Surrogate-model predictions

Task: estimate the surrogate r2SCAN+rVV10 result for a La2O2Te (101) [I4/mmm]/NaYS2 (0001) [R-3m] stack.
Answer: work of separation 1.3 J/m²

Q: What does surrogate r2SCAN+rVV10 give for I4/mcm Pt3Ge(112) on P63/mmc RhTe(10-10)?
A: The work of separation is 2.1 J/m².

Task: estimate the surrogate r2SCAN+rVV10 result for a film of Cu3Au (111) on MgB2 (10−11) (aluminium diboride type) (remark: this method has passed no lab check, and failed one on pairs that react).
Answer: work of separation 2.7 J/m²

Q: What does surrogate r2SCAN+rVV10 give for a V8N (100) [P42/mnm]/Nb (110) [Im-3m] stack?
A: The work of separation is 4.9 J/m².

Q: What does surrogate r2SCAN+rVV10 give for a BaNbO3 (111) [Pm-3m]/RbO (011) [Immm] stack (remark: this method failed a lab check: work of separation)?
A: The work of separation is 0.6 J/m².

Q: What does surrogate r2SCAN+rVV10 give for a Fe3Al (100) [Fm-3m]/CrSb (10-10) [P63/mmc] stack?
A: The work of separation is 3.2 J/m².

Q: What does surrogate r2SCAN+rVV10 give for a Nb3Ge (100) [Pm-3n]/Cu2ZnGeS4 (001) [I-42m] stack (remark: this method failed a lab check: work of separation)?
A: The work of separation is 2.8 J/m².

Q: What does surrogate r2SCAN+rVV10 give for a V3Sb (111) [Pm-3n]/RbDyS2 (0001) [R-3m] stack (remark: this method failed a lab check: work of separation)?
A: The work of separation is 0.4 J/m².

Task: estimate the surrogate r2SCAN+rVV10 result for a FePd (001) [P4/mmm]/ScAl3 (100) [Pm-3m] stack.
Answer: work of separation 3.8 J/m²

Q: What does surrogate r2SCAN+rVV10 give for C2/c Ta6S(10-1) on P-3m1 Ti2O(0001)?
A: The work of separation is 4.1 J/m².

Task: estimate the surrogate r2SCAN+rVV10 result for a MgAl2O4 (100) [Fd-3m]/Na2Se (111) [Fm-3m] stack.
Answer: work of separation 1.1 J/m²

Q: What does surrogate r2SCAN+rVV10 give for a BaMoO3 (100) [Pm-3m]/Fe (100) [Im-3m] stack?
A: The work of separation is 4 J/m².

Q: What does surrogate r2SCAN+rVV10 give for Cmc21 Si2N2O(110) on P21/m TiS3(001)?
A: The work of separation is 0.5 J/m².

Task: estimate the surrogate r2SCAN+rVV10 result for a film of Rh (111) on Al-ended LiAlO2 (101) (γ-LiAlO2 type) (remark: this method failed a lab check: a work of adhesion's change between two substrates).
Answer: work of separation 1.6 J/m²

Q: What does surrogate r2SCAN+rVV10 give for a Nb3Se4 (11-20) [P63/m]/ZrO2 (001) [P42/nmc] stack (remark: this method failed a lab check: work of separation)?
A: The work of separation is 0.9 J/m².

Q: What does surrogate r2SCAN+rVV10 give for a NdAlO3 (11-20) [R-3c]/Lu2O3 (110) [Ia-3] stack?
A: The work of separation is 1.7 J/m².

Task: estimate the surrogate r2SCAN+rVV10 result for a BaNbO3 (100) [Pm-3m]/RuAl (100) [Pm-3m] stack.
Answer: work of separation 4.6 J/m²

Q: What does surrogate r2SCAN+rVV10 give for a W2C (010) [Pbcn]/CuInSe2 (101) [I-42d] stack (remark: this method failed a lab check: work of separation)?
A: The work of separation is 2.5 J/m².

Q: What does surrogate r2SCAN+rVV10 give for a GaAs (111)B [F-43m]/AlAs (111)B [F-43m] stack?
A: The work of separation is 1.6 J/m².

Task: estimate the surrogate r2SCAN+rVV10 result for an YB6 (111) [Pm-3m]/BaNb7O9 (001) [P4/mmm] stack.
Answer: work of separation 0.9 J/m²

Q: What does surrogate r2SCAN+rVV10 give for Fd-3m Pd13Te3(111) on Fd-3m LaRh2(111)?
A: The work of separation is 3.7 J/m².

Q: What does surrogate r2SCAN+rVV10 give for I4/mcm Ta2B(101) on I41md NbP(001)?
A: The work of separation is 4.6 J/m².

Task: estimate the surrogate r2SCAN+rVV10 result for a PbI2 (0001) [P63mc]/BaS (100) [Fm-3m] stack.
Answer: work of separation 0.2 J/m²

Q: What does surrogate r2SCAN+rVV10 give for I4/mmm TiGa3(112) on F-43m ZnS(110) (remark: this method failed a lab check: work of separation)?
A: The work of separation is 0.9 J/m².

Q: What does surrogate r2SCAN+rVV10 give for Fm-3m Rb2PtCl6(110) on F-43m VFeSb(110)?
A: The work of separation is 1.5 J/m².

Q: What does surrogate r2SCAN+rVV10 give for an YSi2 (11-20) [P6/mmm]/PaAs2 (001) [P4/nmm] stack?
A: The work of separation is 1 J/m².

Q: What does surrogate r2SCAN+rVV10 give for a SrPd2 (100) [Fd-3m]/Ba2ZnO3 (001) [C2/c] stack (remark: this method failed a lab check: work of separation)?
A: The work of separation is 1.3 J/m².

Q: What does surrogate r2SCAN+rVV10 give for a Sc3InN (110) [Pm-3m]/Ta3B2 (100) [P4/mbm] stack?
A: The work of separation is 3.4 J/m².

Task: estimate the surrogate r2SCAN+rVV10 result for F-43m GaSb(110) on Ama2 Sr2GeSe4(100).
Answer: work of separation 0.4 J/m²

Q: What does surrogate r2SCAN+rVV10 give for a Rh (100) [Fm-3m]/Mo3Ge (100) [Pm-3n] stack?
A: The work of separation is 5.5 J/m².

Task: estimate the surrogate r2SCAN+rVV10 result for a Nb4AlC3 (0001) [P63/mmc]/NaYS2 (10-14) [R-3m] stack (remark: this method failed a lab check: work of separation).
Answer: work of separation 1.4 J/m²

Q: What does surrogate r2SCAN+rVV10 give for P2/c InNbO4(110) on Cmcm CaSO4(001)?
A: The work of separation is 0.6 J/m².